compound	symmetry	system	functional	remark	result
AgCoMgCsF$_{11}$	#143	-	ML-DFT-HSE06	-	predicted bandgap 3.1 eV
Nb	-	isolated Mn solute atom	ML-DFT-r2SCAN	-	dissolution energy from the elemental solute 0.2 eV
(010)-oriented InMg$_2$SbN$_4$ surface	#31	-	ML-DFT-r2SCAN	-	IP 5.1 eV
CsLiReBr6	P312	-	ML-DFT-HSE06	-	predicted bandgap 2.8 eV
PuCe$_2$Cs$_2$Te$_6$	#12	-	ML-r2SCAN+rVV10	-	predicted bandgap 0.0 eV
non-crystalline 83.7SiO$_2$·16.3La$_2$O$_3$	-	-	ML-DFT-r2SCAN	a learned potential made the glass	E$_{form}$ -3.1 eV per atom
amorphous Hf$_{0.9}$Y$_{0.1}$O$_{1.95}$ on top of AlGaAs$_2$	-	-	ML-r2SCAN with hybrid band edges	a learned potential made the glass; this method failed a lab check	CBO (Hf$_{0.9}$Y$_{0.1}$O$_{1.95}$ − AlGaAs$_2$) 1.3 eV
P	#64	isolated Sn solute atom	ML-r2SCAN+rVV10	-	dissolution energy from the elemental solute 0.9 eV